These calculated values have been blurred a little, so none is exact.

For reference, the approximate r²SCAN binding energy Eb (B_C^- + H_i^- -> (B_C–H_i)^2-, positive if bound) for a nearest-neighbor B_C–H_i pair in 4H-SiC (No. 186) is about -0.84 eV.
When a nearest-neighbor Be_Al–Mg_Al pair in 2H-AlN is treated with approximate PBE0, the (−/2−) level relative to the valence band maximum is 1.9 eV.
Note on monolayer InSe on IrTe2: ideal work of separation (unrelaxed) with approximate r2SCAN+rVV10 is about 0.17 J m⁻².
The approximate HSE06 + SOC functional places the segregation energy E_seg from the bulk for the phosphorus impurity replacing the silicon atom at site 3 (surrounded by 4 Ti and 2 Si) in atomic plane 1 of sample 6 of an amorphous Ti0.50(Si,Ge)0.50 contact to Si0.5Ge0.5 at about -1.72 eV.
Our approximate HSE estimate of the barrier to long-range migration in three dimensions for diffusion of interstitial Ta in ordered zinc-blende Si0.5Ge0.5 (No. 216, net charge 0, unpaired electrons: 1) (remark: If the spin changes on the way, to 3 unpaired electrons, the barrier in r2SCAN could be as low as 2.05 eV; If the spin changes on the way, to 3 unpaired electrons, the barrier in HSE06 could be as low as 2.01 eV) is 2.3 eV.
Approximate r²SCAN predicts the energy of segregation from the silicon interior to the interface for beryllium substituted for germanium or silicon at the interface of Ge grown on Si(111) (2D concentration of 1.95×10¹⁴ atoms per cm²) to be about -1.2 eV.
This section concerns the O-on-As substitutional defect at the interface of In0.5Al0.5As on (001)-oriented In0.5Ga0.5As (2D concentration of 1.44×10¹⁴ atoms per cm²), whose substitutional impurity energy on the arsenic site in the bulk region of In0.5Al0.5As, referenced to the principal interface site in approximate HSE is 0.00 eV.
With the approximate r2SCAN+rVV10 with HSE06 band edges functional, the Ev(film) - Ev(substrate) for SnO2(100) with a GdNbO4(110) overlayer (remark: 4f levels left out) works out to about 1.33 eV.
Method: approximate r²SCAN; property: metastable (+/0) level relative to the valence band maximum; structure: C on O's site next to Y on Zr's site in HfZrO4 (Pc, an ordered alloy); value: about 2.46 eV.
Going by approximate HSE06 + SOC, the n-SBH change for In-doped a-Ti0.50Si0.50/Si contact sample 7 (dopant on Si site 2, layer 2, coordination: 1 Ti + 4 Si) should be about 0.01 eV.
Entry for a nearest-neighbor Ge_Al–Zr_Al pair in sapphire (Al2O3): approximate PBE0 (−/2−) level relative to the valence band maximum = 7.43 eV.
